Machine-learned estimates follow: all values approximate what the named method would give, and none is a calculation or measurement. Some random noise has been added.

Question: For a complex of Cd on the Al sublattice and the S-on-O substitution at nearest-neighbour separation in θ-Al2O3, what is the defect binding energy (pair and separate parts all uncharged, positive means bound) in ML-predicted HSE06? Answer: about 0.4 eV.
Turning to the N-on-O substitution directly beside substitutional Ti on the La site in La2O3 (remark: all defects neutral), the ML-predicted HSE06 binding energy amounts to 3.98 eV.
With ML-predicted HSE06, the defect binding energy (pair and separate parts all uncharged, positive means bound) for the Cr-on-Zr substitution in the first coordination shell of the V_Zr defect in Hf0.5Zr0.5O2 in hafnia's polar orthorhombic form, with Hf and Zr in alternate (001) planes is 1.7 eV.
In this work, the pairwise binding energy for a complex of Zn occupying one Ga site and the Sb monovacancy at nearest-neighbour separation in zinc-blende GaSb (remark: all defects neutral) at the ML-predicted HSE06 level is about 1.0 eV.
What does ML-predicted HSE06 give for the complex binding energy (sum of the two neutral formation energies minus that of the neutral pair) of an interstitial Au atom and interstitial Ni on neighbouring sites in zinc-blende ZnSe? 1.9 eV.
With ML-predicted HSE06, the neutral binding energy (referenced to the two isolated neutral defects, positive if pairing is favoured) for the Fe-on-Ce substitution adjacent to the F-on-O substitution in fluorite CeO2 is 1.41 eV.
Evaluating the binding energy (neutral pair relative to its separate neutral parts, positive if bound) for a single Li atom replacing In directly beside a single Ba atom replacing In in InP (F-43m) with ML-predicted HSE06 gives 1.1 eV.
The ML-predicted HSE06 functional places the pair dissociation energy (energy needed to split the neutral pair into isolated neutral defects) for monolayer MoSe2 containing an adsorbed Hf atom and a single H atom replacing Se as nearest neighbours at about 1.79 eV.
In the case of the vanadium-on-Ga substitution with a vacancy left by a missing Ga atom as its nearest neighbour in β-Ga2O3, the pair binding energy (neutral charge states, negative if unbound) from ML-predicted HSE06 is 5.1 eV.
For the neutral-pair binding energy (positive when the pair is more stable than its separate neutral parts) of the Hf interstitial and an extra F atom between lattice sites on neighbouring sites in ZrSiO4 (I41/amd), ML-predicted HSE06 yields 6.3 eV.
For the defect-pair binding energy (all species neutral, positive for attraction) for a defect pair in tetragonal SrTiO3 with Ga at a site normally held by Sr next to a vacancy left by a missing O atom, the ML-predicted HSE06 value is about 1.0 eV.
The ML-predicted HSE06 result for the pair binding energy (energy of the isolated neutral defects minus that of the neutral pair) of the nearest-neighbour pair of one Bi atom in place of a host Ti atom and the F_i defect in anatase TiO2 is 3.4 eV.
Result for the nearest-neighbour configuration of the F interstitial and Be substituting for Si in Si2N2O (Cmc21), ML-predicted HSE06 level, neutral binding energy (referenced to the two isolated neutral defects, positive if pairing is favoured): 1.92 eV.
The entry for rutile GeO2 with Fe at an interstitial site sitting right next to an extra Na atom between lattice sites records the ML-predicted HSE06 pair stabilization energy (energy saved by combining two neutral defects into a neutral complex) as about 0.8 eV.
Applied to one N atom in place of a host O atom immediately neighbouring Ga occupying one Sc site in Sc2O3 (Ia-3), ML-predicted HSE06 gives the pairing energy (isolated neutral defects minus neutral pair, positive if bound) as 0.08 eV.
